A fitted model's guesses for real and hypothetical materials

| formula | space group | system | method | isotopically pure lattice thermal conductivity [W/(m K)] |
|---|---|---|---|---|
| cubic InMg6NaO8 | Fm-3m | absolute temperature 300 K | ML-r2SCAN | 10.6 |
| monoclinic AlGa2O3 | C2/m | absolute temperature 300 K | ML-r2SCAN+rVV10 | 20.6 |